Surrogate-model predictions

Crystal, Theory, Remark, Ideal work of separation [J/m^2]
ZrRu (100) [Pm3̄m]/PdSi (101) [Pnma] interface, surrogate r²SCAN+rVV10, -, 4.02
LaCuOS (102) [P4/nmm]/LaLuO₃ (100) [Pnma] interface, surrogate r²SCAN+rVV10, -, 1.2
Au (111) [Fm3̄m]/Ca₂Si (001) [Pnma] interface, surrogate r²SCAN+rVV10, this method failed a lab check: work of separation, 2.15
R-3m PdCoO2(01-12) on C2/c V2Se9(110), surrogate r²SCAN+rVV10, this method failed a lab check: work of separation, 0.89
SrMg (110) [Pm3̄m]/GdAlO₃ (001) [Pnma] interface, surrogate r²SCAN+rVV10, this method failed a lab check: work of separation, 1.02
Fm-3m Ag(111) on Fm-3m Fe3Al(100), surrogate r²SCAN+rVV10, -, 2.53
MgI₂ (0001) [P3̄m1]/LaOBr (001) [P4/nmm] interface, surrogate r²SCAN+rVV10, -, 0.16
SrZrO₃ (110) [Pm3̄m]/KAgO (110) [I4/mmm] interface, surrogate r²SCAN+rVV10, -, 0.62
Ir (001) bonded to baddeleyite-type HfO₂ (001), surrogate r²SCAN+rVV10, this method failed a lab check: a work of adhesion's change between two substrates, 1.82
TiAl (110) [P4/mmm]/LaOBr (001) [P4/nmm] interface, surrogate r²SCAN+rVV10, this method failed a lab check: work of separation, 0.7
I4/mmm ZrAl3(001) on Cmcm Sr3Sn2O7(100), surrogate r²SCAN+rVV10, this method failed a lab check: work of separation, 1.62
F-43m GaP(100) on I4/mmm Tb2O2Te(102), surrogate r²SCAN+rVV10, -, 1.05
Fd-3m Si(110) on Pm-3m KTaO3(110), surrogate r²SCAN+rVV10, -, 1.69
HgIn (011̄2) [R3̄m]/Ni₅Ge₃ (100) [C2] interface, surrogate r²SCAN+rVV10, -, 2.3
Au (111) [Fm3̄m]/Pr₂O₂Te (103) [I4/mmm] interface, surrogate r²SCAN+rVV10, this method failed a lab check: work of separation, 1.14
TaN (112̄0) [P6̄m2]/FeNi₃ (111) [Pm3̄m] interface, surrogate r²SCAN+rVV10, -, 3.7
MgSc₂S₄ (110) [Fd3̄m]/Mg₃Nb₆O₁₁ (112̄0) [P3̄m1] interface, surrogate r²SCAN+rVV10, -, 2.09
Sr₂NI (101̄4) [R3̄m]/LuNiSb (110) [F4̄3m] interface, surrogate r²SCAN+rVV10, -, 0.93
Fm-3m LaS(100) on Fm-3m Mg2Sn(111), surrogate r²SCAN+rVV10, this method failed a lab check: work of separation, 1.03
Ni (100) [Fm3̄m]/SmSI (0001) [R3̄m] interface, surrogate r²SCAN+rVV10, this method failed a lab check: work of separation, 0.71
Cu3Au(111) on Ta-ended Ta2AlC(0001) (211 MAX structure), surrogate r²SCAN+rVV10, "this method has passed no lab check, and failed one on pairs that react", 4.14
Fm-3m YH2(110) on R-3m Bi3Se4(0001), surrogate r²SCAN+rVV10, -, 1.87
PtSi (101) [Pnma]/AuZn (110) [Pm3̄m] interface, surrogate r²SCAN+rVV10, -, 2.38
WC (101̄1) [P6̄m2]/Zr₅Al₃C (101̄0) [P6₃/mcm] interface, surrogate r²SCAN+rVV10, -, 3.99